RhAuIn2 in P4/mmm, tetragonal / ML-DFT-r2SCAN / least unscreened plasma energy over polarisations: 5.9 eV
SrPd6Si4 in P-6m2, hexagonal / ML-DFT-r2SCAN / longitudinal sound speed: 5.3 km/s
Rb12CdMoO5 in C2221 / ML-DFT-r2SCAN / Young's modulus: 11 GPa
BaLa2Cu2O6 in I4/mmm, tetragonal / ML-r²SCAN+U / net moment: 0.00 μB/atom
RbAsO3 in Pnma / ML-r²SCANh, of the electrons alone, at long wavelengths / refractive index: 1.53
C10H12ClVO2 in P2_1, monoclinic / ML-r²SCAN+rVV10 shifted to the HSE06 gap / Abbe number: 19
Ga5O7(OH) in P6_3mc, hexagonal / ML-DFT-r2SCAN / zero point energy: 91 meV/atom
Mo2V2Rh in I4/mmm, tetragonal / ML-DFT-r2SCAN / formation energy with spin-orbit coupling: -0.2 eV/atom